Estimates from a network trained on simulations for known or invented materials.

Zr2Co3Ge (space group P63/mmc), (10-10) surface; ML-RPBE; E_ads(H) from RPBE: -0.86 eV
Ti2MnRu3Pd2Te2 (space group P2/m, No. 10), (001)-oriented surface; ML-RPBE; E_ads(O) from RPBE: 1.38 eV
LuLa4B (space group P6/mmm, No. 191), (21-30)-oriented surface; ML-RPBE; E_ads(H) from RPBE: -0.79 eV
RuIr3O8 (space group Immm, No. 71), (001)-oriented surface; an ML model of the study of adsorption in HSE06 (starting from r2SCAN's structures); hydrogen adsorption energy calculated with the HSE06 hybrid functional: -1.43 eV
In4Sb3As (space group I-42m), (102) surface; an ML model of the study of adsorption in HSE06+D4 (starting from r2SCAN+rVV10's structures); oxygen adsorption energy E_ads at the HSE06-D4 level: 1.12 eV
Ce3Te4 (space group I-43d, No. 220), (111)-oriented surface; ML-r²SCAN; OOH adsorption energy (r2SCAN): 1.81 eV
Co3Ir2Pt2 (space group C2/m, No. 12), (31-2)-oriented surface; an ML model of the study of adsorption in HSE06 (starting from r2SCAN's structures); ΔE_ads(CH3) at the HSE06 level: 0.43 eV
ZnPt3O6 (space group Cmmm, No. 65), (021)-oriented surface; ML-RPBE; E_ads of CO (RPBE): -1.59 eV
Sr2NiPtO6 (space group C2/m, No. 12), (001)-oriented surface; ML-r²SCAN; energy of sulfur adsorption with the regularized-restored SCAN (r²SCAN) functional: -0.33 eV
Ca2CdN2 (space group I4/mmm, No. 139), (001)-oriented surface; ML-RPBE; E_ads(H) from RPBE: -0.31 eV
CaAg16Cd7Si8S32 (space group Cm, No. 8), (010)-oriented surface; an ML model of the study of adsorption in HSE06 (starting from r2SCAN+rVV10's structures); ΔE_ads(CO) at the HSE06 level: -0.39 eV
MgHgSi2P4 (space group I-4), (110) surface; an ML model of the study of adsorption in HSE06 (starting from r2SCAN's structures); oxygen adsorption energy calculated with the HSE06 hybrid functional: -0.35 eV